Estimated by a model fitted to DFT

{"formula": "P42/mnm MnO2(100) on Fm-3m PbS(100)", "xc": "ML-estimated r²SCAN+rVV10", "ideal work of separation (W_sep) [J/m^2]": 0.84}
{"formula": "R-3m KLaTe2(10-11) on P42/mnm MgF2(101)", "xc": "ML-estimated r²SCAN+rVV10", "ideal work of separation (W_sep) [J/m^2]": 0.38}
{"formula": "R-3m RbLuS2(0001)/F-43m BeS(111)B interface", "xc": "ML-estimated r²SCAN+rVV10", "ideal work of separation (W_sep) [J/m^2]": 0.28}
{"formula": "P213 PdGa(100)/R-3c AlF3(01-12) interface", "xc": "ML-estimated r²SCAN+rVV10", "remark": "this method failed a lab check: work of separation", "ideal work of separation (W_sep) [J/m^2]": 0.39}
{"formula": "Pm-3n Nb3Te(110)/Fddd Sc2S3(001) interface", "xc": "ML-estimated r²SCAN+rVV10", "remark": "this method failed a lab check: work of separation", "ideal work of separation (W_sep) [J/m^2]": 2}
{"formula": "I-4 Cu2ZnSnS4(100)/Cmc21 Rb2S3(010) interface", "xc": "ML-estimated r²SCAN+rVV10", "ideal work of separation (W_sep) [J/m^2]": 0.41}
{"formula": "Pm-3m FeRh(110)/P63/mmc MoSe2(0001) interface", "xc": "ML-estimated r²SCAN+rVV10", "remark": "this method failed a lab check: work of separation", "ideal work of separation (W_sep) [J/m^2]": 1.03}
{"formula": "Immm V3B4(001) on I-42d AgAlTe2(110)", "xc": "ML-estimated r²SCAN+rVV10", "remark": "this method failed a lab check: work of separation", "ideal work of separation (W_sep) [J/m^2]": 2.26}
{"formula": "CuAu(101) on CoSi2(110) (fluorite structure)", "xc": "ML-estimated r²SCAN+rVV10", "remark": "this method has passed no lab check, and failed one on pairs that react", "separation work [J/m^2]": 2.65}
{"formula": "P42/mnm MoO2(001)/I4/mcm Ta5Si3(211) interface", "xc": "ML-estimated r²SCAN+rVV10", "ideal work of separation (W_sep) [J/m^2]": 2.69}
{"formula": "P-3m1 ZrTe2(0001)/I222 Ag2BaSnS4(100) interface", "xc": "ML-estimated r²SCAN+rVV10", "remark": "this method failed a lab check: work of separation", "ideal work of separation (W_sep) [J/m^2]": 0.25}
{"formula": "P4/mbm Ta3B2(110) on Fm-3m Rh2P(110)", "xc": "ML-estimated r²SCAN+rVV10", "ideal work of separation (W_sep) [J/m^2]": 4.43}
{"formula": "P63/mmc PtSn(10-11)/Cmmm Ta5B6(010) interface", "xc": "ML-estimated r²SCAN+rVV10", "ideal work of separation (W_sep) [J/m^2]": 3.66}
{"formula": "Fm-3m TiC(100)/Pm-3m TiRu(110) interface", "xc": "ML-estimated r²SCAN+rVV10", "ideal work of separation (W_sep) [J/m^2]": 3.63}
{"formula": "R-3m MoB2(10-14)/Fdd2 Ba3P4(010) interface", "xc": "ML-estimated r²SCAN+rVV10", "remark": "this method failed a lab check: work of separation", "ideal work of separation (W_sep) [J/m^2]": 1.69}
{"formula": "Fm-3m Cu(100) on R-3m ScAlCO(10-11)", "xc": "ML-estimated r²SCAN+rVV10", "remark": "this method failed a lab check: work of separation", "ideal work of separation (W_sep) [J/m^2]": 2.02}
{"formula": "Fm-3m Au(100) on Pm-3m CsPbBr3(100)", "xc": "ML-estimated r²SCAN+rVV10", "remark": "this method failed a lab check: work of separation", "ideal work of separation (W_sep) [J/m^2]": 0.66}
{"formula": "Pm-3m CuAu3(110)/I41/amd Sn(100) interface", "xc": "ML-estimated r²SCAN+rVV10", "ideal work of separation (W_sep) [J/m^2]": 1.88}
{"formula": "P6/mmm TaB2(10-11)/P42/nmc ZrO2(100) interface", "xc": "ML-estimated r²SCAN+rVV10", "remark": "this method failed a lab check: work of separation", "ideal work of separation (W_sep) [J/m^2]": 1.6}
{"formula": "P63mc CdS(0001)A/I4/mcm TlInSe2(100) interface", "xc": "ML-estimated r²SCAN+rVV10", "ideal work of separation (W_sep) [J/m^2]": 0.56}
{"formula": "Al(001) on TiB(101) (FeB structure)", "xc": "ML-estimated r²SCAN+rVV10", "remark": "this method has passed no lab check, and failed one on pairs that react", "separation work [J/m^2]": 3.31}
{"formula": "Pm-3m HfRu(110)/P63mc Ru7B3(11-20) interface", "xc": "ML-estimated r²SCAN+rVV10", "ideal work of separation (W_sep) [J/m^2]": 5.19}
{"formula": "Fm-3m Au(111)/Pm-3m CoGa(110) interface", "xc": "ML-estimated r²SCAN+rVV10", "ideal work of separation (W_sep) [J/m^2]": 2.46}
{"formula": "Pm-3m ScAl3(100)/P63/mmc Ti3Al(0001) interface", "xc": "ML-estimated r²SCAN+rVV10", "ideal work of separation (W_sep) [J/m^2]": 3.49}